Estimates, from a fitted model

ML-estimated lattice parameter a [Å]:
K3NaSiO4 (space group I41/a, #88) is 9.81
Ba0.07Sr0.93Cd2As2 (space group P-3m1, #164) is 4.448
C4H6AsN2BrF6 (space group Pa-3, #205) is 10.33
Ce3GeN (space group Pm-3m, #221) is 4.983
NbRu2 (space group Fd-3m) is 5.722
SmNi4P12 (space group Im-3, #204) is 8.27
Sn7Sc4Sb6 (space group Im-3m, #229) is 6.042
Ti0.876Co0.05Fe1.864Mo0.21 (space group P63/mmc, #194) is 5.287
BaAu2.3Ge1.7 (space group I4mm, #107) is 4.990
LaFe1.86Ni0.14Si2 (space group I4/mmm, #139) is 4.004
SBFeGe (space group F-43m, #216) is 3.940
K2NiPbBr6O12 (space group Fm-3, #202) is 10.10
Ba6K2Nb2P2O17 (space group P-3m1, #164) is 6.308
B5Rh3 (space group P-4n2, #118) is 3.501
TcH0.24Ag0.76O4 (space group I41/a, #88) is 5.826
K2Ba6MnCuN6 (space group Fm-3m, #225) is 10.01
huntite-type PrAl3B4O12 is 9.71
Co0.98Mn2.02Ga (space group F-43m, #216) is 5.994
Sm3Co5O12 (space group Ia-3d, #230) is 11.71
LaCo4N (space group P6/mmm) is 4.884
CsPb2Br0.7Cl4.3 (space group I4/mcm, #140) is 8.54
ScIr2Ge2 (space group I4/mmm, #139) is 5.210
Zr6Cd2Eu (space group P-62m, #189) is 8.41
FeSeNiPd (space group Fm-3m, #225) is 4.809